At the ML-DFT-r2SCAN level, LaMg4Ag (P-62m, no. 189) shows an elastic constant (C12) of 34 GPa.

At the ML-DFT-r2SCAN level, RuRhAg2 (P21/c) shows an elastic constant (C12) of 121 GPa.

According to ML-DFT-r2SCAN, Ta4PtIn3 (P4/mmm, no. 123) has an elastic constant (C12) of 115 GPa.

According to ML-DFT-r2SCAN, ZrPdCu (P-62m) has an elastic constant (C12) of 129 GPa.

According to ML-DFT-r2SCAN, NaPd2O4 (Fd-3m, no. 227) has an elastic constant (C12) of 114 GPa.

According to ML-DFT-r2SCAN, Ti6ZnGa (P-4, no. 81) has an elastic constant (C12) of 79 GPa.

According to ML-DFT-r2SCAN, HfSn(PO4)2 (C2/m, no. 12) has an elastic constant (C12) of 37 GPa.

At the ML-DFT-r2SCAN level, Sc3Ru2 (P4/mmm, no. 123) shows an elastic constant (C12) of 60 GPa.

According to ML-DFT-r2SCAN, Sr3Ni6Ag3Ir7 (P21/c, no. 14) has an elastic constant (C12) of 112 GPa.

At the ML-DFT-r2SCAN level, SrRu2GeC (Cmcm, no. 63) shows an elastic constant (C12) of 99 GPa.

According to ML-DFT-r2SCAN, Bi5TiSi5BO21 (P1, no. 1) has an elastic constant (C12) of 39 GPa.

At the ML-DFT-r2SCAN level, YCuI3 (Pbcm, no. 57) shows an elastic constant (C12) of 12 GPa.